# Neural-network predictions for known or invented materials

| Formula | Symmetry | Theory | Result |
|---|---|---|---|
| trigonal ordered Ba0.5Sr0.5Ge2 | P-3m1 | ML-DFT-r2SCAN | compression modulus 48.8 GPa |
| triclinic K3Be2V3O11 | P-1 | ML-r²SCAN+rVV10 | formation enthalpy -2.64 eV atom⁻¹ |